Values estimated by a neural network for possibly hypothetical materials (not first-principles results):

CaMg$_{3}$Ru$_{4}$O$_{12}$ (Im-3, #204), neutral Ca vacancy, Ca-rich
functional: ML-r2SCAN
energy of formation: 6.03 eV

ordered RbGa$_{0.5}$Al$_{0.5}$F$_{3}$ (Fm-3m, #225), F vacancy
functional: an ML model of the study of a defect (r²SCAN+rVV10, against HSE06's band edges)
remark: further charges may be stable
formation energy of the defect with the Fermi level at mid-gap, under growth conditions that favour it: 1.79 eV